Surrogate-model predictions

At the ML-predicted r2SCAN+rVV10 level, Fe(100)/TiRe(100) shows a W_sep of 4.46 J/m².
At the ML-predicted r2SCAN+rVV10 level, LuNiSb(110)/RbHoO2(0001) shows a W_sep of 0.34 J/m².
According to ML-predicted r2SCAN+rVV10, Pd(100)/Sr2Nb2O7(010) (remark: this method failed a lab check: work of separation) has a W_sep of 0.83 J/m².
According to ML-predicted r2SCAN+rVV10, I4/mcm W5Si3(110) on F-43m TiNiSn(110) (remark: this method failed a lab check: work of separation) has a W_sep of 3.79 J/m².
According to ML-predicted r2SCAN+rVV10, ScNi2(100)/KPrTe2(10-14) (remark: this method failed a lab check: work of separation) has a W_sep of 1.56 J/m².
According to ML-predicted r2SCAN+rVV10, LaZn5(10-10)/NbGa3(112) has a W_sep of 2.37 J/m².
At the ML-predicted r2SCAN+rVV10 level, Al6Ge5(10-11)/CaPdF6(01-12) shows a W_sep of 4.21 J/m².
At the ML-predicted r2SCAN+rVV10 level, Sr2Ta2O7(010)/Cu2CdSnS4(001) shows a W_sep of 0.43 J/m².
At the ML-predicted r2SCAN+rVV10 level, Bi2O3(010)/Te(10-10) shows a W_sep of 0.24 J/m².
At the ML-predicted r2SCAN+rVV10 level, the In(101)/thortveitite-structured Y2Si2O7(110) interface (remark: this method failed a lab check: a work of adhesion's change between two substrates) shows a W_sep of 0.53 J/m².
At the ML-predicted r2SCAN+rVV10 level, Pm-3m PrMg(100) on Im-3 IrP3(100) (remark: this method failed a lab check: work of separation) shows a W_sep of 3.36 J/m².
At the ML-predicted r2SCAN+rVV10 level, TaAs(103)/Th(110) shows a W_sep of 2.76 J/m².
According to ML-predicted r2SCAN+rVV10, Pm-3m NbIr3(111) on P-3m1 MgBr2(0001) (remark: this method failed a lab check: work of separation) has a W_sep of 0.44 J/m².
According to ML-predicted r2SCAN+rVV10, Zr(0001)/PdCoO2(01-12) has a W_sep of 4.32 J/m².
At the ML-predicted r2SCAN+rVV10 level, the Bi(0001)/Al2O3(01−12) (corundum type) interface (remark: this method failed a lab check: a work of adhesion's change between two substrates) shows a W_sep of 0.36 J/m².
According to ML-predicted r2SCAN+rVV10, I4/mmm KAgO(110) on I-42d CaGeN2(100) has a W_sep of 0.81 J/m².
At the ML-predicted r2SCAN+rVV10 level, Os(0001)/SrMg2As2(10-11) (remark: this method failed a lab check: work of separation) shows a W_sep of 1.48 J/m².
According to ML-predicted r2SCAN+rVV10, Mo5Si3(110)/Cu2HgSiTe4(110) (remark: this method failed a lab check: work of separation) has a W_sep of 2.41 J/m².
At the ML-predicted r2SCAN+rVV10 level, Fddd TiGe2(111) on Pm-3m TlCl(110) (remark: this method failed a lab check: work of separation) shows a W_sep of 0.38 J/m².
According to ML-predicted r2SCAN+rVV10, Au(111)/Sr2PdO3(101) (remark: this method failed a lab check: work of separation) has a W_sep of 0.98 J/m².
At the ML-predicted r2SCAN+rVV10 level, Cu3Au(111)/CdTe(111)A (remark: this method failed a lab check: work of separation) shows a W_sep of 1.05 J/m².
According to ML-predicted r2SCAN+rVV10, MgB2(10-10)/TaAs2(20-1) has a W_sep of 2.4 J/m².
At the ML-predicted r2SCAN+rVV10 level, PbSe(100)/P(010) shows a W_sep of 0.4 J/m².
According to ML-predicted r2SCAN+rVV10, CoSi2(110)/Cs2GeF6(110) (remark: this method failed a lab check: work of separation) has a W_sep of 0.49 J/m².